Properties predicted by machine learning for real and hypothetical materials (not simulated directly)

Cu2Ag6Zn3Si2 (space group P-43m) by ML-r²SCAN -> rms Fermi velocity 9.0 ×10⁵ m/s
Y2GeSi2 (space group Immm) by ML-r²SCAN -> rms Fermi velocity 6.17 ×10⁵ m/s
TaNi4Ge2 (space group P42/mnm, no. 136) by ML-r²SCAN -> rms Fermi velocity 2.42 ×10⁵ m/s
HfPd3Sb (space group C2/m, no. 12) by ML-r²SCAN -> rms Fermi velocity 4.57 ×10⁵ m/s
SrLa5Mg6 (space group Cmmm) by ML-r²SCAN -> rms Fermi velocity 2.82 ×10⁵ m/s
Sc2MnRh5Ge2 (space group P4/mbm, no. 127) by ML-r²SCAN -> rms Fermi velocity 4.57 ×10⁵ m/s
La2Ni14SnIr2 (space group R3m, no. 160) by ML-r²SCAN -> rms Fermi velocity 1.80 ×10⁵ m/s
CaCuSn (space group P-6m2, no. 187) by ML-r²SCAN -> rms Fermi velocity 7.71 ×10⁵ m/s
Co2Be3Al (space group P4/mmm, no. 123) by ML-r²SCAN -> rms Fermi velocity 5.34 ×10⁵ m/s
V2Mn4Ga3 (space group P-3m1) by ML-r²SCAN -> rms Fermi velocity 3.16 ×10⁵ m/s
ZrTi2Ru3 (space group P4/mmm, no. 123) by ML-r²SCAN -> rms Fermi velocity 6.68 ×10⁵ m/s
Ni3MoIn2 (space group Cmmm, no. 65) by ML-r²SCAN -> rms Fermi velocity 2.97 ×10⁵ m/s